Estimates, from a fitted model

For each compound: ML-estimated band gap [eV]; ML-estimated T_m [K]; ML-estimated total thermal conductivity [W/(m K)]
Ba<sub>2.99</sub>Sr<sub>0.01</sub>Tb<sub>2</sub>P<sub>4</sub>S<sub>16</sub>: 3.34, 1286, 1.0
CsBaI<sub>0.8</sub>Cl<sub>2.2</sub>: 6.30, 1014, 0.61
AlIF<sub>6</sub>: 3.91, 587, 1.8
Zn0.8Ga0.2O: 3.37, 2073, 19
rhombohedral Os<sub>2</sub>Ca<sub>6</sub>SN<sub>6</sub> (R-3): 0.81, 1679, 3.3
AgNa<sub>2</sub>SbTe<sub>3</sub>: 1.07, 776, 0.37
Mg<sub>0.08</sub>Zn<sub>1.92</sub>SbN<sub>3</sub>: 1.76, 1473, 15
K2SmMo0.95Se0.05PO8: 3.40, 1257, 1.3
Cs<sub>4</sub>GeAs<sub>4</sub>S<sub>12</sub>: 2.28, 725, 0.70
EuLi<sub>2</sub>SiO<sub>4</sub>: 3.07, 1623, 3.6
Pr0.98Ce0.02CrO3: 3.08, 2678, 4.5
Sr<sub>3</sub>Sc<sub>2</sub>Cu<sub>2</sub>S<sub>1.9</sub>Se<sub>0.1</sub>O<sub>5</sub>: 3.10, 1835, 2.3
KZn0.04Hg0.96As: 0.16, 854, 1.2
P0.03As0.97: 0.69, 803, 6.3
CoNi(CAs)4: 1.25, 852, 8
Lu0.54Tb0.46VO4: 3.57, 1996, 6.6
InGeAsSe: 0.81, 1002, 4.5
YbAgP2S6: 1.76, 1104, 1.7
Na5ZrAs3: 1.18, 1190, 1.6
CsPbBr<sub>2.6</sub>Cl<sub>0.4</sub>: 2.42, 802, 0.27
CsPbI<sub>1.26</sub>Br<sub>1.74</sub>: 2.20, 782, 0.25
magnesium iron cobalt oxide MgFe<sub>2</sub>CoO<sub>6</sub>: 1.48, 1689, 7.7
Hg<sub>6</sub>Sb<sub>5</sub>Cl<sub>7</sub>: 2.17, 555, 0.68
cadmium thallium lead telluride Cd<sub>0.06</sub>Tl<sub>3.94</sub>PbTe<sub>3</sub>: 0.25, 895, 0.51
Sn<sub>3</sub>AsS<sub>4</sub>Br: 1.72, 836, 0.9
KSbTe<sub>2</sub>P<sub>2</sub>S<sub>5</sub>: 2.01, 722, 0.9
Na2CdGe0.92Si0.08S4: 2.96, 1088, 1.3
MnCl<sub>1.5</sub>Br<sub>0.5</sub>: 5.08, 881, 1.9
terbium selenide Tb<sub>2</sub>Se<sub>3</sub>: 1.77, 1941, 1.4
aluminum copper chloride AlCuCl<sub>5</sub>: 2.72, 507, 1.2
orthorhombic BaSbS<sub>3</sub> (P2<sub>1</sub>2<sub>1</sub>2<sub>1</sub>): 2.20, 1093, 0.78
cadmium zinc selenide Cd<sub>0.98</sub>Zn<sub>0.02</sub>Se: 1.74, 1472, 5.2